A fitted model's guesses for materials that may not exist (not first-principles results).

With ML-r2SCAN+rVV10 shifted to the HSE06 gap, we obtain for ZrTl2Br6 (space group Fm-3m) an E_onset (direct absorption, α = 10/μm) of 4.00 eV. With ML-r2SCAN+U shifted to the HSE06 gap, we obtain for MoZn2O4 (space group P4122) an E_onset (direct absorption, α = 10/μm) of 2.48 eV. Calculations on Cs2GeIr2S6 (space group C2/m) with ML-r2SCAN shifted to the HSE06 gap yield an E_onset (direct absorption, α = 10/μm) of 2.93 eV. Calculations on Ca3V5O12 (space group C2/c) with ML-r2SCAN+U shifted to the HSE06 gap yield an E_onset (direct absorption, α = 10/μm) of 2.13 eV. With ML-r2SCAN+U+rVV10 shifted to the HSE06 gap, we obtain for MgTeO4 (space group P2/m) an E_onset (direct absorption, α = 10/μm) of 4.92 eV. Calculations on Rb4SeO5 (space group P-1) with ML-r2SCAN shifted to the HSE06 gap yield an E_onset (direct absorption, α = 10/μm) of 5.67 eV. With ML-r2SCAN+rVV10 shifted to the HSE06 gap, we obtain for C23H14Br2O (space group P-1) an E_onset (direct absorption, α = 10/μm) of 3.03 eV. With ML-r2SCAN shifted to the HSE06 gap, we obtain for Ac2ScInO6 (space group P21/c) an E_onset (direct absorption, α = 10/μm) of 6.40 eV. Calculations on ZnSr2S3 (space group Pnma) with ML-r2SCAN+rVV10 shifted to the HSE06 gap yield an E_onset (direct absorption, α = 10/μm) of 4.35 eV. With ML-r2SCAN shifted to the HSE06 gap, we obtain for Co4P6N12S (space group P21/c) an E_onset (direct absorption, α = 10/μm) of 4.67 eV. With ML-r2SCAN shifted to the HSE06 gap, we obtain for ZnSc2B4O10 (space group P21/c) an E_onset (direct absorption, α = 10/μm) of 6.93 eV. Calculations on CaMgPCl (space group R-3m) with ML-r2SCAN+rVV10 shifted to the HSE06 gap yield an E_onset (direct absorption, α = 10/μm) of 3.94 eV. Calculations on Cr2SrBa2O6 (space group I4/mmm) with ML-r2SCAN+U shifted to the HSE06 gap yield an E_onset (direct absorption, α = 10/μm) of 3.70 eV. Calculations on KSbO3 (space group Pnma) with ML-r2SCAN shifted to the HSE06 gap yield an E_onset (direct absorption, α = 10/μm) of 4.69 eV. Calculations on Ag3Tl(SO4)2 (space group P-3m1) with ML-r2SCAN shifted to the HSE06 gap yield an E_onset (direct absorption, α = 10/μm) of 5.42 eV. With ML-r2SCAN+U shifted to the HSE06 gap, we obtain for WFeRa4O8 (space group C2/m) an E_onset (direct absorption, α = 10/μm) of 3.85 eV.